{"formula": "largely disordered RuBa/a-HfO2 interface", "xc": "ML-DFT (r2SCAN)", "remark": "a learned potential made the glass; this method failed a lab check", "effective work function [eV]": 3.3}
{"formula": "(100) SnSc2La2SiO surface", "sg": "C2/m, no. 12", "xc": "an ML model of the study of adsorption in HSE06 (starting from r2SCAN's structures)", "adsorption energy of CO by HSE06 [eV]": -1.5}
{"formula": "InAs/Hg0.375Mg0.625S0.5625Se0.4375 interface, coherently strained to (001)-oriented InP", "xc": "ML-HSE06 + spin-orbit coupling", "remark": "this method failed a lab check", "electron barrier from the first layer into the second [eV]": 0.4}
{"formula": "aluminum", "sg": "I4_1/amd, no. 141", "case": "hafnium dissolved at low concentration", "xc": "ML-DFT (r2SCAN)", "heat of solution from its element [eV]": -1.1}
{"formula": "(100) Ga2Cd2O5 surface", "sg": "Pbca, no. 61", "case": "from the bulk band edges", "xc": "ML-hybrid DFT (HSE06)", "ionization potential [eV]": 7.2}
{"formula": "hexagonal GaS(0001)/zinc-blende ZnTe(110) heterojunction", "xc": "ML-r2SCAN+rVV10 with HSE06 band edges", "valence offset (film less substrate) [eV]": -0.7}
{"formula": "GaCuLi4Se4", "sg": "P2_1/m, no. 11", "xc": "ML-DFT (r2SCAN)", "bulk modulus [GPa]": 38}
{"formula": "amorphous SiSrYON (19.2 at.% Si, 15.3 at.% Sr, 9.2 at.% Y, 33.8 at.% O and 22.5 at.% N)", "xc": "an ML model of a learned potential", "density [g/cm³]": 4.0}
{"formula": "V3Ir/Si(111)", "xc": "ML-r2SCAN with HSE06 band edges", "remark": "this method failed a lab check", "electron barrier [eV]": 0.5}
{"formula": "cubic KCl(100)/GaSe(0001) [P6_3/mmc] heterojunction", "xc": "ML-r2SCAN+rVV10 with HSE06 band edges", "valence offset (film less substrate) [eV]": -1.8}
{"formula": "SnAlCuSe4", "sg": "I-4, no. 82", "case": "Al_Sn defect", "xc": "ML-r2SCAN+rVV10 with HSE06 band edges", "remark": "further charges may be stable", "transition level above valence band (0/-1) [eV]": 0.1}
{"formula": "orthorhombic TiGe2(111)/rhombohedral MgB9N(0001)", "xc": "ML-r2SCAN+rVV10", "remark": "this method failed a lab check", "work of separation [J/m²]": 2.2}